According to ML-DFT-r2SCAN, CuIrMg₄La₂ (space group P4/mmm) has a ratio of bulk modulus to shear modulus of 2.34.

According to ML-DFT-r2SCAN, IrCo₂Sc (space group P3̄1m) has a spin polarization at the Fermi level of -55 %.

At the ML-DFT-r2SCAN level, Pt₃PdLa₂S₄ (space group P4̄m2) shows an ε′(633 nm) of 6.5.

At the ML-DFT-r2SCAN level, Nb6BrGa (space group Amm2) shows an absorptive part of the interband relative permittivity at 0.5 eV of 87.

At the ML-PBEsol+U level, HgK₂Te₂ (space group I4̄2d) shows a reflectance R (hν < Eg) of 0.197.

At the ML-DFT-r2SCAN level, Ni₅Ga₁₄Yb₅ (space group C2/m) shows a formation enthalpy with spin-orbit coupling of -0.56 eV atom⁻¹.

According to ML-DFT-r2SCAN, CeFeSi-type TiTbGe has an ε′(633 nm) of 9.3.

At the ML-r2SCAN shifted to the HSE06 gap level, Zr₂BeMgN₄ (space group Cmcm) shows a predicted absorption onset relative to the band gap of 0.889 eV.

At the ML-r2SCAN with spin–orbit coupling level, BiSn₂Mg₄K₅F₂₀ (space group C2) shows a conduction-band spin-splitting coefficient α of 0.2052 eV Å.

At the ML-DFT-r2SCAN level, AlCrRu₂ (space group P3̄1m) shows a maximum local magnetic moment of 2.03 Bohr magnetons.

According to ML-r2SCAN+rVV10 shifted to the HSE06 gap, CuH₂₁C₁₉S₅N₇O₂ (space group P1) has a threshold energy for direct absorption of 1 per micrometer of 2.69 eV.

At the ML-DFT-r2SCAN level, CsK2AsO4 (space group I-42m) shows an energy spacing of the two uppermost valence bands of 0.004 eV.